| compound | theory | remark | W_sep [J/m²] |
|---|---|---|---|
| bilayer Mg3In2S6 | ML-r2SCAN+rVV10 | this method failed a lab check | 0.342 |
| BL VGaTe3 | ML-r2SCAN+rVV10 | this method failed a lab check | 0.283 |
| BL Nb2MoS6 | ML-r2SCAN+rVV10 | this method failed a lab check | 0.372 |
| bilayer RhNiTe4 | ML-r2SCAN+rVV10 | this method failed a lab check | 0.743 |
| BL TaTe4Cl | ML-r2SCAN+rVV10 | this method failed a lab check | 0.308 |
| BL LuOBr | ML-r2SCAN+rVV10 | this method failed a lab check | 0.272 |
| BL SnI4O12 | ML-r2SCAN+rVV10 | this method failed a lab check | 0.732 |
| BL AlRhTe4 | ML-r2SCAN+rVV10 | this method failed a lab check | 0.391 |
| BL Co2NbTe2 | ML-r2SCAN+rVV10 | this method failed a lab check | 0.381 |
| BL MgC2N2S2 | ML-r2SCAN+rVV10 | this method failed a lab check | 0.208 |
| BL Sb3SI7 | ML-r2SCAN+rVV10 | this method failed a lab check | 0.218 |
| BL RhNiS4 | ML-r2SCAN+rVV10 | this method failed a lab check | 0.725 |